Machine-learning estimates, not calculations

formula & symmetry & system & theory & remark & result \\
\hline
cubic Y2O3 & - & Sb on Y's site next to Se on O's site & ML-estimated HSE06 & - & binding energy (positive if they attract) (Sb_Y(-2) + Se_O(-1) → Sb_Y–Se_O(-3)) 0.95 eV \\
ZrSiO4 & - & diffusing Nb interstitials in charge state +5, zircon-type & estimated r2SCAN & - & hopping barrier for long-range diffusion 1.12 eV \\
polar orthorhombic HfO2 & - & single O vacancy directly beside N occupying one O site & estimated HSE06 & - & binding energy (attraction positive) for N_O(+3) + v_O(+2) → N_O–v_O(+5) -0.38 eV \\
zinc-blende InP & - & As_In substitutional defect and one Na atom in place of a host In atom on neighbouring sites & ML-estimated HSE06 & - & binding energy (positive if they attract) (As_In(+2) + Na_In(-2) → As_In–Na_In(0)) 1.33 eV \\
diamond (C) & - & Au substituting for C and H at an interstitial site side by side & ML-estimated HSE06 & - & binding energy (positive if they attract) (Au_C(-2) + H_i(0) → Au_C–H_i(-2)) 2.64 eV \\
α-quartz SiO2 & - & nearest-neighbour pair of one Li atom in an interstitial position and the C-on-Si substitution & ML-predicted HSE06 & shallow levels aren't counted & position of the +2/+1 level above the VBM 0.06 eV \\
wurtzite AlN & - & Ti at an Al site next to interstitial Cr & ML-HSE06 & shallow levels aren't counted & transition level above valence band (+3/+2) 1.09 eV \\
rutile SnO2 & - & C_int [+2] & ML-predicted r2SCAN & - & activation energy for migration 1.25 eV \\
AlAs & F-43m & interstitial Si diffusion, zinc-blende, charge +2 & ML-predicted HSE06 & - & migration barrier 1.25 eV \\
Al2O3 & R-3c & Te hopping via vacancies, corundum, on O's site, paired with a vacancy of O, charge -2 & ML-estimated HSE06 & - & kinetic barrier to long-range diffusion 5.19 eV \\
InGaZnO4 & P2/m & single Sr atom replacing In as a nearest neighbour of Ti occupying one In site, an ordered alloy & ML-estimated HSE06 & - & binding energy when E_F lies at the conduction band's bottom 0.52 eV \\
alpha-Ge & - & interstitial Li next to interstitial N & surrogate HSE06 & - & pair binding energy for a Fermi level at the conduction band's bottom 1.05 eV \\
cubic ZnTe & - & F interstitial in the first coordination shell of the Be_i defect & surrogate HSE06 & - & association energy for Be_i(+2) + F_i(-1) → Be_i–F_i(+1) 1.03 eV \\
GeO2 & P3121 & Mn migration by the interstitial mechanism, α-quartz, charge +3 & ML-estimated r2SCAN & - & long-range migration barrier 0.37 eV \\
monoclinic ZrO2 & P21/c & C on O's site next to interstitial Li & surrogate HSE06 & shallow levels aren't counted & +1/-1 ionization level above the VBM 2.73 eV \\
β-Si3N4 & P63/m & Zr on the Si sublattice directly beside interstitial Fe & surrogate HSE06 & shallow levels aren't counted & location of ε(+2/+1) above the valence band edge 0.67 eV \\
β-Ga2O3 & - & 1NN complex of Be occupying one Ga site with P at a site normally held by O & ML-HSE06 & - & binding energy (attraction positive) for Be_Ga(-1) + P_O(+3) → Be_Ga–P_O(+2) 2.17 eV \\
HfZrO4 & Pc & complex of I replacing an O atom and Mg on the Hf site, an ordered alloy & estimated HSE06 & - & pair binding energy (I_O(+1) + Mg_Hf(-2) → I_O–Mg_Hf(-1)) 1.41 eV \\
cubic GaSb & - & Co interstitial in the first coordination shell of the Ge-on-Ga substitution & surrogate HSE06 & - & binding energy (Fermi level at the valence band's top) -0.29 eV \\
Si-I & - & Ti_Si-C_i pair & ML-predicted HSE06 & - & binding energy with pair and constituents neutral 0.71 eV \\
orthorhombic Si2N2O & - & C on Si's site next to Y on Si's site & estimated HSE06 & - & neutral-state association energy 1.27 eV \\
zircon-type HfSiO4 & - & B on Hf's site next to interstitial F & ML-HSE06 & - & fixed-charge binding energy (q = -4) -0.52 eV \\
4H-SiC & - & Ag_Si substitutional defect adjacent to Si occupying one C site & surrogate HSE06 & shallow levels aren't counted & +1/0 charge-state transition energy above the VBM 1.09 eV \\
CdTe & F-43m & C_Te-V_Te pair in the -2 charge state, zinc-blende & ML-estimated HSE06 & - & rate-limiting migration barrier 1.97 eV \\